Mn2CuNiAs4 (space group P4/mmm) was studied in ML-DFT-r2SCAN, where its imaginary part of the dielectric constant due to interband transitions at 3 eV equals 12.6.
LiVGa2O6 (space group C2/c, #15) was studied in ML-r²SCAN+U shifted to the HSE06 gap, where its predicted onset energy in excess of the band gap E_g equals 0.104 eV.